Surrogate-model predictions

## rutile TiO2, Sr on Ti's site next to Zr on Ti's site
ML-predicted HSE06 results
remark: shallow levels aren't counted
ε(0/-2) above the valence band maximum: 0.71 eV

## alpha-Al2O3 (space group R-3c), Sn substituting for Al and the Sr-on-Al substitution side by side
estimated HSE06 results
reaction energy gain for Sn_Al(+1) + Sr_Al(-1) → Sn_Al–Sr_Al(0): 0.62 eV

## Si3N4 (space group P63/m), In interstitial carrying total charge +3, β-phase
ML-r2SCAN results
migration barrier: 0.17 eV

## ZnO (space group P63mc), Au migration by the interstitial mechanism, wurtzite, charge -1
ML-predicted r2SCAN results
kinetic barrier to long-range diffusion: 0.94 eV

## monoclinic HfO2, nearest-neighbour configuration of Ta occupying one Hf site and the Cr interstitial
ML-HSE06 results
association energy for Ta_Hf(+1) + Cr_i(+3) → Ta_Hf–Cr_i(+4): -0.59 eV

## ZB InP, Ga on In's site next to a vacancy of P
surrogate HSE06 results
Fermi-level-dependent binding energy at the conduction band's bottom: -0.01 eV

## cubic BN, substitutional Fe on the B site immediately neighbouring an interstitial Cu atom
ML-estimated HSE06 results
binding energy (positive if they attract) (Fermi level at the valence band's top): -0.03 eV

## 3C-SiC (space group F-43m), O on the C sublattice directly beside Ca on the C sublattice
ML-HSE06 results
energy lowering upon pairing, Ca_C(-1) + O_C(+2) → Ca_C–O_C(+1): 2.17 eV

## GaAs (space group F-43m), interstitial tantalum diffusion, zinc-blende, charge +3
ML-r2SCAN results
migration barrier: 1.67 eV

## rutile SnO2 (space group P42/mnm), Si atom occupying a Sn site beside substitutional Sb on the Sn sublattice
estimated HSE06 results
remark: shallow levels aren't counted
charge transition level (+2/+1) below the conduction band minimum: 2.68 eV

## zinc-blende GaP, nearest-neighbour configuration of Si occupying one Ga site and Ca on the Ga sublattice
ML-estimated HSE06 results
Fermi-level-dependent binding energy at the valence band's top: 0.46 eV

## litharge-type SnO, Ti on Sn's site next to interstitial H
ML-HSE06 results
energy gain upon Ti_Sn(0) + H_i(+1) → Ti_Sn–H_i(+1): 0.13 eV

## elemental silicon-I, interstitial vanadium atom paired with a substitutional tungsten dopant
surrogate HSE06 hybrid DFT results
remark: shallow levels aren't counted
double donor level (2+/+) above Ev: 0.26 eV

## wurtzite GaN (space group P63mc), In_Ga-Ti_Ga complex
ML-predicted HSE06 results
neutral complex dissociation energy: 0.05 eV

## monoclinic ZrO2 (space group P21/c), gallium substituting for zirconium paired with an oxygen atom at an interstitial site
ML-HSE06 results
neutral-state association energy: 1.12 eV

## HfZrO4 (space group Pc), substitutional Li on the Hf site as a nearest neighbour of C substituting for O, an ordered alloy
ML-predicted HSE06 results
neutral complex dissociation energy: 7.84 eV